Estimates for ideal, clean interfaces

| compound | theory | remark | work of separation [J/m²] |
|---|---|---|---|
| P63/mmc Tl(0001) on Fm-3m BaF2(111) | estimated r²SCAN+rVV10 | this method failed a lab check: work of separation | 0.32 |
| film of ditungsten boride (001) (I4/mcm) on cobalt monoboride (210) (Pnma) | estimated r²SCAN+rVV10 | - | 5.66 |
| Pmmn Cu3Ge(001) on Im-3m Fe(111) | estimated r²SCAN+rVV10 | - | 3.35 |
| film of tantalum (110) (Im-3m) on rhodium (111) (Fm-3m) | estimated r²SCAN+rVV10 | - | 5.93 |